Neural-network predictions for materials that may not exist:

Ag3Li3Se8TaV (space group No. 115) was studied in ML-r²SCAN+rVV10 and r²SCAN, where its highest figure of merit for piezoelectric energy harvesting equals 0.2 GPa. Within ML-r²SCAN, FLi3MoO4 (space group No. 62) is found to have a modulus of hydrostatic compression of 50 GPa. CsAu (space group Pm-3m) was studied in ML-r²SCAN+rVV10, where its magnetic moment per atom equals 0.00 μB/atom. CaO10Si2V2 (space group No. 2) was studied in ML-r²SCAN shifted to the HSE06 gap, where its absorption coefficient at 589 nm from direct transitions equals 0 per μm.